Estimates from a network trained on simulations for possibly hypothetical materials.

orthorhombic Bi₅O₇Br (space group Cmce, orthorhombic) by ML-HSE06 hybrid DFT → estimated E_gap 3.67 eV